{"formula": "barium silver hafnium sulfide BaAg2HfS4", "sg": "I222, No. 23", "xc": "ML-r²SCAN and r²SCAN+rVV10", "low-frequency dielectric constant": 12}
{"formula": "strontium lanthanum silver telluride SrLaAgTe3", "sg": "P2/m, No. 10", "xc": "ML-HSEsol", "low-frequency dielectric constant": 14}